Surrogate-model predictions

* polar orthorhombic HfO2, first-neighbour pair formed by Mn on the Hf sublattice and a single La atom replacing Hf: ML-estimated HSE06 neutral-state association energy 0.9 eV